Estimates, from a fitted model

For each compound: ML-estimated bandgap [eV]; ML-estimated rigidity modulus [GPa]; ML-estimated linear thermal expansion coefficient [ppm/°C]; ML-estimated volume modulus [gigapascals]; ML-estimated highest optical phonon frequency [cm⁻¹]
RbErZnGe3Se6 | 1.65 17 16 28.7 260
GdTiTaS6 | 0.79 30 13 57 400
BaErAgS2.7Se0.3 | 2.45 31 14 57 290
SiGaAgS4 | 3.44 21 8 45.2 520
Cl0.12Mg2N1.88Sr | 2.87 68 12 93 540
K3In3Ge7Se20 | 2.20 12 14 22.5 320
GeS0.97Se0.03 | 1.59 22 14 36.3 320
Zn2CrCuS4 | 1.83 30 8 72 390
Na3PSe3 | 2.68 11 31 22.5 380
RbInO2 | 3.63 49 13 97 490
Cu1.67Zn0.33O | 2.00 18 5.6 109 620
BaCd0.6Hg0.4SbF | 0.70 19 19 44.4 230
ordered K3TaNbSe11 | 1.46 10 27 19.2 320
Ag3SeBr (Im-3m, #229) | 0.87 11 22 43.0 200
GdTm3In2Te9 | 0.75 19 13 40.1 190
NdTaN2S | 1.51 90 9 154 720